Surrogate-model predictions

| Crystal | Method | Remark | Result |
|---|---|---|---|
| Cr5B3(001) [I4/mcm] with a CuAu3(100) [Pm-3m] overlayer | ML-predicted r2SCAN+rVV10 | - | work of separation (WoS) 4.43 J/m^2 |
| PbSe(111) [Fm-3m] with an Al5C3N(0001) [P6_3/mmc] overlayer | ML-predicted r2SCAN+rVV10 | - | work of separation (WoS) 0.4 J/m^2 |
| Pnma Cr3C2(001) on 4H SiC(10-10) | ML-predicted r2SCAN+rVV10 | this method failed a lab check: work of separation | work of separation (WoS) 3.64 J/m^2 |
| Ti5Te4(110) [I4/m] with an Au(100) [Fm-3m] overlayer | ML-predicted r2SCAN+rVV10 | - | work of separation (WoS) 1.38 J/m^2 |
| CeO2(111) [Fm-3m] with a Na2O(111) [Fm-3m] overlayer | ML-predicted r2SCAN+rVV10 | - | work of separation (WoS) 0.92 J/m^2 |
| Sr3SnO(100) [Pm-3m] with a Co2MnAl(100) [Fm-3m] overlayer | ML-predicted r2SCAN+rVV10 | - | work of separation (WoS) 1.99 J/m^2 |
| Ce(001)/SiO2(101) (α-cristobalite type) interface | ML-predicted r2SCAN+rVV10 | this method failed a lab check: a work of adhesion's change between two substrates | interfacial cleavage energy 0.4 J/m^2 |
| SrO(100) [Fm-3m] with a KO(110) [Cmce] overlayer | ML-predicted r2SCAN+rVV10 | - | work of separation (WoS) 0.43 J/m^2 |
| MgSiN2(010) [Pna2_1] with a HfZrO4(001) [P-1] [baddeleyite (001)] overlayer | ML-predicted r2SCAN+rVV10 | - | work of separation (WoS) 3.21 J/m^2 |
| BaBr2(101) [Pnma] with an YVO4(110) [I4_1/amd] overlayer | ML-predicted r2SCAN+rVV10 | - | work of separation (WoS) 0.64 J/m^2 |
| TiRu(100) [Pm-3m] with a Ti3InN(100) [Pm-3m] overlayer | ML-predicted r2SCAN+rVV10 | - | work of separation (WoS) 5.9 J/m^2 |
| Cu2MgSiS4(010) [Pmn2_1] with a NdTe(100) [Fm-3m] overlayer | ML-predicted r2SCAN+rVV10 | this method failed a lab check: work of separation | work of separation (WoS) 0.56 J/m^2 |
| CsBr(110) [Pm-3m] with a PrMg2(110) [Fd-3m] overlayer | ML-predicted r2SCAN+rVV10 | this method failed a lab check: work of separation | work of separation (WoS) 0.49 J/m^2 |
| Mg2Sn(110) [Fm-3m] with a Nb2B3(010) [Cmcm] overlayer | ML-predicted r2SCAN+rVV10 | this method failed a lab check: work of separation | work of separation (WoS) 2.31 J/m^2 |
| BeSe(110) [F-43m] with a TbZn(100) [Pm-3m] overlayer | ML-predicted r2SCAN+rVV10 | this method failed a lab check: work of separation | work of separation (WoS) 1.54 J/m^2 |
| Cu2ZnGeTe4(001) [I-4] with a CoO(100) [Fm-3m] overlayer | ML-predicted r2SCAN+rVV10 | - | work of separation (WoS) 0.96 J/m^2 |